ML estimates for materials that may not exist (not calculations):

When amorphous SiO2/HfO2 with a mixed-oxide dipole layer (75% Ce, 25% Ag) is calculated with ML-r2SCAN meta-GGA (remark: a learned potential made the glass; this method failed a lab check; the HfO2 is largely crystalline), the V_t shift is -0.571 V. When amorphous SiO2/HfO2 with a mixed-oxide dipole layer (50% Tm, 50% Mg) is calculated with ML-r2SCAN meta-GGA (remark: a learned potential made the glass; this method failed a lab check; the HfO2 is largely crystalline), the V_t shift is -0.292 V. When amorphous SiO2/HfO2 with a mixed-oxide dipole layer (75% P, 25% La) is calculated with ML-r2SCAN meta-GGA (remark: a learned potential made the glass; this method failed a lab check; the HfO2 is largely crystalline), the V_t shift is -0.541 V. We ran ML-r2SCAN meta-GGA on amorphous SiO2/HfO2 with a mixed-oxide dipole layer (75% Sr, 25% Dy) (remark: a learned potential made the glass; this method failed a lab check; the HfO2 is largely crystalline) and found that its V_t shift is -1.004 V. When amorphous SiO2/HfO2 with an oxide layer of 75% La and 25% Ti is calculated with ML-r2SCAN meta-GGA (remark: a learned potential made the glass; this method failed a lab check; the HfO2 is largely crystalline), the V_t shift is -0.496 V. We ran ML-r2SCAN meta-GGA on amorphous SiO2/HfO2 with a mixed-oxide dipole layer (75% Te, 25% Po) (remark: a learned potential made the glass; this method failed a lab check; the HfO2 is largely crystalline) and found that its V_t shift is -0.955 V. When amorphous SiO2/HfO2 with a mixed-oxide dipole layer (75% Nb, 25% Nd) is calculated with ML-r2SCAN meta-GGA (remark: a learned potential made the glass; this method failed a lab check; the HfO2 is largely crystalline), the V_t shift is -0.239 V. We ran ML-r2SCAN meta-GGA on an amorphous SiO2/HfO2 gate stack with 10.9×10¹⁴ cations/cm² in its 50% Tb–50% Ce oxide dipole layer (remark: a learned potential made the glass; this method failed a lab check; the HfO2 is largely crystalline) and found that its V_t shift is -0.456 V.